Properties predicted by machine learning for materials that may not exist (not first-principles results)

Calculations on BiCu2O4 (Cc) with ML-r²SCAN+U yield a formation energy of -0.91 eV per atom.